Machine-learning estimates for possibly hypothetical materials.

CeAl2GaCu4Se2O7 (P1) / ML-r²SCAN / mean longitudinal optical phonon energy 40.9 meV
delafossite AuAlO2 (R-3m) / ML-r²SCAN / mean longitudinal optical phonon energy 75.9 meV
Au2Sn2O5S2 (I4/mmm) / ML-r²SCAN / mean longitudinal optical phonon energy 47.3 meV
SrZnF4 (I41/a) / ML-r²SCAN / mean longitudinal optical phonon energy 36.0 meV
AgScSi2O6 (C2/c) / ML-r²SCAN / mean longitudinal optical phonon energy 65.2 meV
NbBiO4 (Pna21) / ML-r²SCAN / mean longitudinal optical phonon energy 62.8 meV
MgAl2Te4 (I-4) / ML-r2SCAN+rVV10 and r2SCAN / mean longitudinal optical phonon energy 33.4 meV
ScBO3 (P-1) / ML-r²SCAN / mean longitudinal optical phonon energy 82.0 meV
Li2Sr3V2O7Br4 (C2/m) / ML-r²SCAN / mean longitudinal optical phonon energy 31.7 meV
CsMgSbTe3 (Cmc21) / ML-r2SCAN+rVV10 and r2SCAN / mean longitudinal optical phonon energy 14.4 meV
Lu2CCl2 (R-3m) / ML-r2SCAN+rVV10 and r2SCAN / mean longitudinal optical phonon energy 49.2 meV
Rh2GeS5 (P2/m) / ML-r2SCAN+rVV10 and r2SCAN / mean longitudinal optical phonon energy 32.4 meV